| compound | symmetry | system | functional | remark | result |
|---|---|---|---|---|---|
| CaF2(110)/CaTiO3(010) | - | - | ML-r²SCAN+rVV10 with HSE06 band edges | - | valence offset (film less substrate) -2.6 eV |
| ordered Zr2.5Ti0.5N | No. 63 | - | ML-r²SCAN | - | shear modulus 79 GPa |
| RhSb on SiGe(001) | - | - | ML-r²SCAN | - | interface energy 0.4 J/m² |
| CdS2 | No. 164 | - | ML-r²SCAN+rVV10 | - | mean linear thermal expansion at 300 K 15 ppm/K |
| amorphous Mo58Zr26Al16 oxide | - | - | ML-r²SCAN with HSE06's shift | a learned potential made the glass; this method failed a lab check | predicted Tauc gap 4.1 eV |
| In3SiS4 | No. 217 | - | ML-r²SCAN | - | predicted band gap 0.0 eV |
| CuZn(110)/V2C(110) (ζ-Fe2N type) | - | - | ML-r²SCAN+rVV10 | this method failed a lab check | work of separation 3.4 J/m² |
| glassy Zn44Se56 | - | - | ML-r²SCAN+rVV10 | a learned potential made the glass | formation energy -0.6 eV/atom |
| glassy La0.9Zr0.1O1.166N0.256 | - | - | ML-r²SCAN+rVV10 | a learned potential made the glass | density 6.1 g/cm³ |
| ZnSr4O5(010) slab | No. 63 | - | ML-r²SCAN | - | ionization potential 3.4 eV |
| La2S3O12 | No. 15 | - | ML-HSE06 | - | electronic permittivity 2.6 |
| Pt8As(301) slab | No. 139 | - | an ML model of the study of adsorption in HSE06+D4 (starting from r²SCAN's structures) | - | adsorption energy of F by HSE06+D4 0.5 eV |
| glassy 50La2O3–50B2O3 (mol%) | - | - | ML-r²SCAN+rVV10 | a learned potential made the glass | density 4.9 g/cm³ |
| glassy 34.2Bi2O3–65.8WO3 (mol%) | - | - | ML-r²SCAN+rVV10 | a learned potential made the glass | formation energy -1.9 eV/atom |
| Al2CuLiS4 | No. 82 | H at an interstitial site (H_{i}) | an ML model of the study of a defect (r²SCAN, against HSE06's band edges) | further charges may be stable | defect's formation energy in mid-gap, under the growth that favours it 1.9 eV |
| Rh7SnCo4 | No. 164 | - | ML-r²SCAN | - | resistivity at 300 K 14 μΩ cm |
| Sn2WO5 | C2/m | - | ML-GGA-PBEsol | - | bulk modulus 25 GPa |
| Pb5GeTi4O15 | No. 35 | substitutional F on the O site (F_{O}), optimal growth conditions for forming the defect | ML-r²SCAN with HSE06 band edges | further charges may be stable | formation energy with Fermi level in mid gap 0.1 eV |
| PtGe2(010) on a VN(100) substrate, fit 2 | - | - | ML-r²SCAN+rVV10 | this method failed a lab check | work of separation 1.3 J/m² |
| FePb3O4 | No. 31 | missing O atom (v_{O}), optimal growth conditions for forming the defect | ML-r²SCAN with HSE06 band edges | further charges may be stable | formation energy with Fermi level in mid gap 0.9 eV |
| Ag2BaSiSe4(100) slab | No. 121 | from the bulk band edges | ML-r²SCAN+rVV10 | - | ionization potential 4.7 eV |
| BeSnAsP | I212121 | O on As's site, in the growth that favours it most | ML-r²SCAN with HSE06 band edges | further charges may be stable | formation energy with Fermi level in mid gap 3.2 eV |
| glassy Si21Se40Te39 | - | - | ML-r²SCAN | a learned potential made the glass | static dielectric constant 11 |
| Sn2Zn3 | No. 166 | - | ML-r²SCAN | - | formation energy 0.1 eV per atom |
| OsY11F36 | No. 1 | neutral missing Y atom (v_{Y}), Y-rich conditions | ML-r²SCAN | - | formation energy 11.3 eV |
| In0.1875Al0.8125P0.4375Sb0.5625–InGaP (75% In) heterointerface, pseudomorphic on InP(001) | - | - | ML-HSE06 + spin-orbit coupling | this method failed a lab check | hole barrier from the first layer into the second 0.4 eV |
| Sc2CdO4(100) slab | No. 64 | - | ML-r²SCAN | - | ionization potential 6.1 eV |
| AlIn2Li3Se6 | No. 5 | - | ML-r²SCAN and r²SCAN+rVV10 | - | static dielectric constant 8 |
| Bi(01-12) contact to ML WS2 | - | - | ML-r²SCAN+rVV10 | - | unrelaxed work of separation 0.3 J/m² |
| Ru | No. 194 | iron dissolved at low concentration | ML-r²SCAN | - | heat of solution from its element 0.4 eV |
| Sr7La4Sc3AuO19 | I-42m | (103) surface, from the bulk band edges | ML-HSE06 | - | ionization potential 4.5 eV |
| glassy As40Se60 | - | - | ML-HSE06 | a learned potential made the glass | predicted gap without tail states 2.2 eV |